- Rb2C3O3N3H (Cmcm), Co on H's site: ML-r2SCAN with HSE06 band edges (remark: further charges may be stable) transition level above valence band (+1/0) 1.90 eV
- Lu3B5S12 (Ia-3d, #230), S monovacancy (VS): ML-DD-RSH-CAM (remark: further charges may be stable) transition level above valence band (+1/0) 2.48 eV